Machine-learning estimates, not calculations

## I-43d Cu15Si4(100) on Fm-3m TbTe(100)
surrogate r²SCAN+rVV10 results
work of separation: 1.52 J/m²

## orthorhombic Nb3B4 (001)/tetragonal BaS3 (001) junction
surrogate r²SCAN+rVV10 results
remark: this method failed a lab check: work of separation
work of separation: 3.11 J/m²

## C2/m CoGe(110) on P63/mmc Ru(10-11)
surrogate r²SCAN+rVV10 results
work of separation: 4.46 J/m²

## hexagonal YGa2 (10-11)/tetragonal Ba2Nb5O9 (001) junction
surrogate r²SCAN+rVV10 results
work of separation: 1.39 J/m²

## cubic Sr3SnO (100)/tetragonal TaO2 (100) junction
surrogate r²SCAN+rVV10 results
work of separation: 1.62 J/m²

## orthorhombic SrSi6N8 (010)/rhombohedral RbDyO2 (10-14) junction
surrogate r²SCAN+rVV10 results
work of separation: 1.38 J/m²

## K(110) on Si-ended RuSi(111) (caesium chloride structure)
surrogate r²SCAN+rVV10 results
remark: this method has passed no lab check, and failed one on pairs that react
work of separation: 1.33 J/m²

## I4/mmm TiH2(101) on Fm-3m Al(111)
surrogate r²SCAN+rVV10 results
work of separation: 1.76 J/m²